According to ML-r2SCAN+rVV10, Sn3CdZnO8 (I-42m) (temperature: 300) has a lattice contribution to the thermal conductivity at 300 K (directional average, single isotope per element, r2SCAN + BTE) of 9.0 W/(m K).

At the ML-DFT-r2SCAN level, Li4MgZnCd2P4 (R3m) (temperature: 300) shows a lattice contribution to the thermal conductivity at 300 K (directional average, single isotope per element, r2SCAN + BTE) of 2.17 W/(m K).

At the ML-DFT-r2SCAN level, Ag2Bi2Te3S (C2) shows a lattice contribution to the thermal conductivity at 300 K (directional average, single isotope per element, r2SCAN + BTE) of 0.44 W/(m K).

According to ML-DFT-r2SCAN, V2Zr18O41 (P-1) (temperature: 300 K) has a lattice contribution to thermal conductivity in the isotopically pure limit of 3.14 W/(m K).

At the ML-r2SCAN+rVV10 level, CdPrPSe (P3m1) (temperature: 300 K) shows a lattice contribution to thermal conductivity in the isotopically pure limit of 3.7 W/(m K).

At the ML-DFT-r2SCAN level, Zn2SSe (P-4m2) (at 300 K) shows a lattice contribution to thermal conductivity in the isotopically pure limit of 21.2 W/(m K).

At the ML-r2SCAN+rVV10 level, C6H10N4O4 (P-1) (at 300 K) shows a lattice contribution to thermal conductivity in the isotopically pure limit of 2.48 W/(m K).

According to ML-r2SCAN+rVV10, Ca4S2Te (I-42d) (temperature: 300 K) has a lattice contribution to thermal conductivity in the isotopically pure limit of 2.27 W/(m K).

At the ML-DFT-r2SCAN level, Ca3AsP (P21/c) shows a lattice contribution to the thermal conductivity at 300 K (directional average, single isotope per element, r2SCAN + BTE) of 2.02 W/(m K).

According to ML-r2SCAN+rVV10, RbSe3I (Pmna) (temperature: 300 K) has a lattice contribution to thermal conductivity in the isotopically pure limit of 0.40 W/(m K).

According to ML-DFT-r2SCAN, TaPaK2O6 (Fm-3m) has a lattice contribution to the thermal conductivity at 300 K (directional average, single isotope per element, r2SCAN + BTE) of 6.2 W/(m K).

According to ML-r2SCAN+rVV10, TiAl2MgAs4 (I-4) (temperature: 300) has a lattice contribution to the thermal conductivity at 300 K (directional average, single isotope per element, r2SCAN + BTE) of 19.8 W/(m K).